Surrogate-model predictions

ML-predicted DFT-HSE06 gives interstitial vanadium diffusion in monoclinic Ga₂O₃ (gallium oxide) in C2/m, monoclinic (β-phase, charge state +5) a migration barrier of 1.18 eV.

ML-predicted HSE06 gives Se at a site normally held by As directly beside the P-on-Ga substitution in In0.5Ga0.5As, with In and Ga in alternate (001) planes (the real alloy is mostly random) a binding energy (positive if they attract) (P_Ga(0) + Se_As(+1) → P_Ga–Se_As(+1)) of 0.59 eV.

estimated HSE06 predicts that the As-on-Zn substitution and one Sr atom in place of a host Ga atom side by side in InGaZnO4 in P2/m (an ordered alloy) has an energy released by the reaction As_Zn(+3) + Sr_Ga(-1) → As_Zn–Sr_Ga(+2) of 1.17 eV.

surrogate HSE06 gives N on O's site next to Te on O's site in rock-salt MgO (remark: shallow levels aren't counted) a +1/0 level, VBM-referenced of 2.43 eV.